ZnInAsTe in Pca21 by ML-DFT (r2SCAN) => r2SCAN-BTE orientationally averaged lattice thermal conductivity at 300 K in the isotopically pure limit 9.2 W/m-K